Neural-network predictions for real and hypothetical materials

When Te17H16ICuN3O2 (space group P21) is calculated with ML-r²SCAN+rVV10, the hole effective mass mh* is 2.47 m_e.

When K6LiFe2OsO9 (space group P1) is calculated with ML-r²SCAN+U, the hole effective mass mh* is 27.0 m_e.

When Cr(OH)Cl2 (space group Fddd) is calculated with ML-r²SCAN+U, the hole effective mass mh* is 4.1 m_e.

We ran ML-r²SCAN+rVV10 on K2USb2S6 (space group C2/m) and found that its hole effective mass mh* is 5.7 m_e.

When NH₄H₂PO₂ (space group Cmme) is calculated with ML-r²SCAN+rVV10, the hole effective mass mh* is 2.59 m_e.

When Rb₃Bi₂(AsO₄)₃ (space group C2/c) is calculated with ML-r2SCAN, the hole effective mass mh* is 6.2 m_e.

We ran ML-r²SCAN+rVV10 on RbCeBr₆ (space group R-3m) and found that its hole effective mass mh* is 1.81 m_e.

We ran ML-r²SCAN+rVV10 on C6H10F6N2Si (space group P2/c) and found that its hole effective mass mh* is 6.4 m_e.

When Sn₃TiS₈ (space group R-3m) is calculated with ML-r²SCAN+rVV10, the hole effective mass mh* is 0.94 m_e.

When ordered ReBr₂.₂₅Cl₀.₇₅ (space group P6₃22) is calculated with ML-r²SCAN+rVV10, the hole effective mass mh* is 17.3 m_e.

We ran ML-r²SCAN+rVV10 on Ga2S3 (space group P61) and found that its hole effective mass mh* is 1.82 m_e.

We ran ML-r2SCAN on Be6Cu3B3Te8S4 (space group P4/n) and found that its hole effective mass mh* is 0.49 m_e.

When Li₄Th₂Bi₂Te₃ (space group R-3m) (carriers: holes) is calculated with ML-HSE06 with spin-orbit coupling where it matters, averaged at 300 K, over all directions, the ⟨mh*⟩ (HSE06) is 0.50 m_e.

We ran ML-r²SCAN+rVV10 on CsCuO₆ (space group P-1) and found that its hole effective mass mh* is 6.4 m_e.

When NaCaBiBr₆ (space group P-31c) is calculated with ML-r²SCAN+rVV10, the hole effective mass mh* is 4.0 m_e.

When Na₂BeO₂ (space group P-1) is calculated with ML-r2SCAN, the hole effective mass mh* is 9.4 m_e.

When MnSeO₄ (space group C2/c) is calculated with ML-r²SCAN+U, the hole effective mass mh* is 5.9 m_e.

When NASICON-type RbZr₂(PO₄)₃ is calculated with ML-r2SCAN, the hole effective mass mh* is 3.09 m_e.

We ran ML-r2SCAN on Cr₂Mo₃O₁₂ (space group C2/c) and found that its hole effective mass mh* is 27.6 m_e.

We ran ML-r2SCAN on Ag3SbRh2Se6 (space group P21) and found that its hole effective mass mh* is 0.82 m_e.

When SrNb₂O₆ (space group Pm-3) is calculated with ML-r2SCAN, the hole effective mass mh* is 2.56 m_e.

We ran ML-r²SCAN+rVV10 on Cs₃KRbTh₄Ag₃Se₁₂ (space group Cmcm) and found that its hole effective mass mh* is 1.18 m_e.

When LaLuO3 (space group P63/mmc) is calculated with ML-r2SCAN, the hole effective mass mh* is 1.67 m_e.

When SrAg₂GeF₈ (space group P2/m) is calculated with ML-r2SCAN, the hole effective mass mh* is 8.8 m_e.

We ran ML-r²SCAN+rVV10 on Ca6La3SmU2As12 (space group P212121) and found that its hole effective mass mh* is 1.18 m_e.

We ran ML-r2SCAN on SrYHO₂ (space group P3₂21) and found that its hole effective mass mh* is 3.20 m_e.

When Sr₁₆Hf₇PoO₃₂ (space group P2/m) is calculated with ML-r2SCAN, the hole effective mass mh* is 2.90 m_e.

When Mn₄OF₁₁ (space group Cm) is calculated with ML-r²SCAN+U, the hole effective mass mh* is 4.3 m_e.

When Rb₂WBr₄Cl₂ (space group C2/m) is calculated with ML-r²SCAN+U+rVV10, the hole effective mass mh* is 3.6 m_e.

We ran ML-r²SCAN+U+rVV10 on K₁₄VW₇I₂₈Cl₁₈ (space group C2/m) and found that its hole effective mass mh* is 4.0 m_e.

We ran ML-r²SCAN+rVV10 on Na3NdBr6 (space group R3) and found that its hole effective mass mh* is 4.0 m_e.

We ran ML-r²SCAN+rVV10 on LiMg₂GaTe₄ (space group I-42m) and found that its hole effective mass mh* is 0.87 m_e.